Surrogate-model predictions

When Pm-3m YZn(110) on Pmc21 ScAlN2(100) [wurtzite (11-20)] is calculated with surrogate r²SCAN+rVV10 (remark: this method failed a lab check: work of separation), the work of separation is 2 J/m².
We ran surrogate r²SCAN+rVV10 on a Bi2O2S(011)/hexagonal ZnS(10-10) junction and found that its work of separation is 0.7 J/m².
When a NbC(100)/HfH2(112) junction is calculated with surrogate r²SCAN+rVV10, the work of separation is 2.9 J/m².
When a MnPt(001)/HfN(100) junction is calculated with surrogate r²SCAN+rVV10, the work of separation is 2.7 J/m².